Predictions of a model fitted to DFT for known or invented materials (not first-principles results)

With ML-HSE06 hybrid DFT, we obtain for C12H18N4O2 [C2/c] a predicted band gap of 4.46 eV.

Calculations on BaHfZr₄Te₈ [P1] with ML-HSE06 hybrid DFT yield a predicted band gap of 0.00 eV.

With ML-HSE06 hybrid DFT, we obtain for C9H12INO3 [P21] a predicted band gap of 4.57 eV.

Calculations on Ba₃Ca₃Ga₂Sb₆ [P4₂/m] with ML-HSE06 hybrid DFT yield a predicted band gap of 0.59 eV.

Calculations on CeP₂S₆ [P4₂/m] with ML-HSE06 hybrid DFT yield a predicted band gap of 1.73 eV.

Calculations on BeTlCuAg₂PtBr₁₂ [P1] with ML-HSE06 hybrid DFT yield a predicted band gap of 1.27 eV.

With ML-HSE06 hybrid DFT, we obtain for Ba3Mn9Bi4Br12 [R-3m] a predicted band gap of 0.96 eV.

With ML-HSE06 hybrid DFT, we obtain for V₄HfO₁₀ [R3m] a predicted band gap of 2.24 eV.

With ML-HSE06 hybrid DFT, we obtain for NdSc₁₅O₂₄ [Pm] (remark: 4f levels left out) a predicted band gap of 5.17 eV.

Calculations on Dy2O2Te [Amm2] with ML-DD-r2SCANH with spin-orbit coupling (remark: 4f levels left out) yield a predicted band gap of 2.29 eV.

Calculations on BiSc₃S₆ [R-3] with ML-DD-RSH-CAM with spin-orbit coupling yield a predicted band gap of 2.29 eV.

With ML-HSE06 hybrid DFT, we obtain for W₅Si₆ [I4/mmm] a predicted band gap of 0.00 eV.